These calculated values have been blurred a little, so none is exact

Crystal & Case & Theory & Binding energy (positive if they attract) (C_Si(0) + O_i(0) → C_Si–O_i(0)) [eV] \\
\hline
low quartz (SiO2) & complex of interstitial oxygen and carbon on the silicon site (O_i–C_Si) & approximate HSE06 & 1.23 \\